Surrogate-model predictions for possibly hypothetical materials (not simulated directly).

At the ML-r2SCAN+rVV10 with HSE06 band edges level, LaInO3(001) with an Os(0001) overlayer shows an electron Schottky barrier of 1.58 eV.

At the ML-r2SCAN+rVV10 with HSE06 band edges level, corundum-structured In2O3(01−12) with a Bi(0001) overlayer shows an electron Schottky barrier of 0.05 eV.

According to ML-r2SCAN+rVV10 with HSE06 band edges, BaO-terminated BaZrO3(001) with a Mo(110) overlayer has an electron Schottky barrier of 1.01 eV.

According to ML-r2SCAN+rVV10 with HSE06 band edges, Cu2O(111) with a Cu3Au(111) overlayer has an electron Schottky barrier of 1.02 eV.

According to ML-r2SCAN+rVV10 with HSE06 band edges, CaMoO4(112) with a Cu3Au(111) overlayer has an electron Schottky barrier of 0.84 eV.

According to ML-r2SCAN+rVV10 with HSE06 band edges, α-cristobalite-structured SiO2(101) with a Cu3Au(111) overlayer has an electron Schottky barrier of 4.01 eV.

According to ML-r2SCAN+rVV10 with HSE06 band edges, SnO2(100) with an Ag(111) overlayer has an electron Schottky barrier of -0.56 eV.

At the ML-r2SCAN+rVV10 with HSE06 band edges level, CdF2(111) with a La(111) overlayer shows an electron Schottky barrier of 0.01 eV.

According to ML-r2SCAN+rVV10 with HSE06 band edges, ZnO(10−10) with an Y(0001) overlayer has an electron Schottky barrier of -0.31 eV.

According to ML-r2SCAN+rVV10 with HSE06 band edges, MgAl2O4(001) with a Be(0001) overlayer has an electron Schottky barrier of 4.11 eV.

According to ML-r2SCAN+rVV10 with HSE06 band edges, Al-terminated LiAlO2(101) with a TiN(001) overlayer has an electron Schottky barrier of 2.11 eV.

At the ML-r2SCAN+rVV10 with HSE06 band edges level, corundum-structured Al2O3(01−12) with a CuPd(110) overlayer shows an electron Schottky barrier of 4.45 eV.